Mo2N(101)–Na(110) interface by ML-r2SCAN+rVV10 (remark: this method failed a lab check) => W_sep 1.34 J/m^2